| Compound | Space group | Theory | Intensity reflection coefficient at 550 nm [%] |
|---|---|---|---|
| BiIn3Pd4 | I4mm, no. 107 | ML-DFT (r2SCAN) | 61.9 |
| Sr2LiSi3 | Fddd, no. 70 | ML-DFT (r2SCAN) | 37.2 |
| Mg5BaSi2 | Immm, no. 71 | ML-DFT (r2SCAN) | 55.5 |
| Bi2TaTi | P4mm, no. 99 | ML-DFT (r2SCAN) | 52.3 |
| TiZrCSe | P63mc, no. 186 | ML-DFT (r2SCAN) | 38.3 |
| AgPd2Al | Fmm2 | ML-DFT (r2SCAN) | 58.5 |
| Ni2MoSi2 | P4/mbm, no. 127 | ML-DFT (r2SCAN) | 48.5 |
| Au6BaSb | P4/mmm, no. 123 | ML-DFT (r2SCAN) | 57.0 |